Estimates for ideal, clean interfaces

{"compound": "Fd-3m YPt2(110) deposited on I-42d CuInS2(110)", "method": "surrogate r2SCAN+rVV10", "remark": "this method failed a lab check: work of separation", "interfacial work of separation [J m⁻²]": 1.9}
{"compound": "Fm-3m Ag(110) deposited on C2/m Pt3Si(10-1)", "method": "surrogate r2SCAN+rVV10", "interfacial work of separation [J m⁻²]": 2.57}
{"compound": "Fm-3m SrCl2(111) on Fm-3m Na2O(111)", "method": "surrogate r2SCAN+rVV10", "interfacial work of separation [J m⁻²]": 0.2}
{"compound": "Ru(0001) on RhSi(110) (FeSi structure)", "method": "surrogate r2SCAN+rVV10", "remark": "this method has passed no lab check, and failed one on pairs that react", "interfacial work of separation [J m⁻²]": 4.09}